S6 Sb3 Sc1(001) surface (space group Pm) by ML-r2SCAN meta-GGA -> IP 6.03 eV
Sr6La2Al4O15 (space group P2/c) by ML-DD-r2SCANH with spin-orbit coupling -> predicted band gap Eg 7.19 eV
In0.8125Al0.1875P/In0.5Al0.125Ga0.375As on InP(110) by ML-HSE06 + SOC (remark: this method failed a lab check) -> electron barrier from the first layer into the second layer -0.35 eV
As1 La3 S6 (space group Cmc2₁) by ML-r2SCAN meta-GGA -> predicted band gap Eg 2.05 eV
Si (space group R-3), (02-21) surface, from the bulk band edges by ML-HSE06 hybrid DFT -> IP 5.18 eV
In1 Sc1 Se5 Zn2 (space group Pmm2) by ML-r2SCAN+rVV10 -> me* 0.31 mₑ
amorphous Y45Zr29Al26 oxide by ML-r2SCAN with HSE06's shift (remark: a learned potential made the glass; this method failed a lab check) -> predicted Tauc-plot optical bandgap 5.42 eV
Ca2PdPt3Ge4 (space group P-4m2) by ML-r2SCAN meta-GGA -> shear modulus μ 27.2 GPa
Al₃Mo deposited on a-SiO₂ by ML-r2SCAN meta-GGA (remark: a learned potential made the glass) -> work of separation with slabs frozen at the interface geometry 0.62 J/m^2
glassy Ge₀.₁₅As₀.₂Sb₀.₂₃Te₀.₄₂ by ML-HSE06 hybrid DFT (remark: a learned potential made the glass) -> predicted band gap (tail states excluded) 1.28 eV
Al12 Hf35 N25 (space group C2/m) by ML-r2SCAN meta-GGA -> electrical resistivity at 300 K 70 μΩ cm
bct In, Al at infinite dilution by ML-r2SCAN meta-GGA -> heat of solution with respect to the pure elemental solute 0.55 eV
Ag3 Cl6 Ru1 (space group C2) by ML-r2SCAN+rVV10 -> shear modulus μ 8.8 GPa
BaCo5Ge2 (space group Immm) by ML-r2SCAN meta-GGA -> plasma frequency 3.02 eV
Zn5TeS4 (space group I-4), (210) surface by ML-r2SCAN meta-GGA -> IP 6.06 eV
amorphous Al74Zr17Hf9 oxide by ML-r2SCAN+rVV10 (remark: a learned potential made the glass) -> density 4.38 g/cm3
B3 Cr1 Lu1 (space group Cmcm) by ML-r2SCAN meta-GGA -> ΔHf -0.61 eV/atom
Mg1 Rh4 Th1 (space group F4̄3m) by ML-r2SCAN meta-GGA -> plasma frequency 4.09 eV
amorphous Si63Al24Ti13 oxynitride with 24% N by ML-r2SCAN meta-GGA (remark: a learned potential made the glass) -> predicted bandgap energy with band tails included 2.17 eV
R-3m RbErO2(0001) on R3m GeTe(11-20) by ML-r2SCAN+rVV10 (remark: this method failed a lab check) -> interface separation energy 0.32 J/m^2
glassy As₀.₂₉Sb₀.₂₆Se₀.₁₄S₀.₃₁ by ML-HSE06 hybrid DFT (remark: a learned potential made the glass) -> predicted band gap (tail states excluded) 1.99 eV
iron (110)/monolayer molybdenum diselenide by ML-r2SCAN+rVV10 -> unrelaxed interfacial cleavage energy 1.38 J/m^2
Al2 Ge2 O8 Sr1 (space group C2/c), aluminum on the germanium site by ML-HSE06 hybrid DFT (remark: further charges may be stable) -> acceptor level (0/−) above Ev 1.28 eV
amorphous Al35La28Y28Hf9 oxide by ML-r2SCAN+rVV10 (remark: a learned potential made the glass) -> Young's modulus (Y) 106 GPa